Values estimated by a neural network.

Calculations on Hf6RhAu2 [P-62m] with ML-r²SCAN yield a resistivity times mean free path of 14.6 ×10⁻¹⁶ Ω m².
Calculations on PdAl7 [Fm-3m] with ML-r²SCAN yield a density of 3.95 g/cm³.
Calculations on Y2Ni2Au [Pm-3] with ML-r²SCAN yield a sunlight absorbed by an opaque piece of 39.2 %.
Calculations on C16H17ClO2Sn [Cc] with ML-r²SCAN+rVV10 shifted to the HSE06 gap yield a refractive index at long wavelengths of 1.74.
With ML-r²SCAN and r²SCAN+rVV10, we obtain for Ba2GeSe3Te [P21/m] an ionic permittivity of 7.9.
Calculations on a neutral V vacancy in B5VC6 [C2/m] (V-rich) with ML-r²SCAN yield a change of net moment of 0.35 μB.
With ML-r²SCAN+rVV10 and r²SCAN, we obtain for C11H21NO4 [P21] a hole Frohlich coupling of 7.9.
Calculations on NiIn4VS8 [R3m] with ML-r²SCAN yield a density of 4.65 g/cm³.